1. BaFe2Al9 (P6/mmm): ML-r2SCAN meta-GGA intrinsic resistivity at 300 K 48 uOhm cm